Machine-learning estimates, not calculations

monoclinic HfO2, Te on O's site next to Y on Hf's site
functional: ML-predicted HSE06
equilibrium binding energy at the host's own trapped hole's level: 1.52 eV